Estimates for ideal, clean interfaces

ML-predicted r²SCAN+rVV10 predicts that an YSe(100)/Pd3Sn(100) stack has a work of separation of 2.72 J m⁻².

ML-predicted r²SCAN+rVV10 predicts that R-3m Sb(0001) on P21/c MoO2(10-1) has a work of separation of 0.4 J m⁻².

ML-predicted r²SCAN+rVV10 gives a Pt2Si(112)/Ti3Al(0001) stack a work of separation of 4.15 J m⁻².

ML-predicted r²SCAN+rVV10 predicts that a PaN(111)/SrV2O6(100) stack (remark: this method failed a lab check: work of separation) has a work of separation of 2.72 J m⁻².

ML-predicted r²SCAN+rVV10 predicts that a ZrS(001)/TiO2(112) (I4_1/amd) stack (remark: this method failed a lab check: work of separation) has a work of separation of 0.66 J m⁻².

ML-predicted r²SCAN+rVV10 gives I41/a BaMoO4(101) on I-42d CuGaS2(101) a work of separation of 0.35 J m⁻².

ML-predicted r²SCAN+rVV10 gives a MoGe2(100)/Mo2B(101) stack a work of separation of 3.93 J m⁻².

ML-predicted r²SCAN+rVV10 predicts that a Hf(0001)/FeB-structured TiSi(001) stack (remark: this method has passed no lab check, and failed one on pairs that react) has a work of separation of 3.4 J m⁻².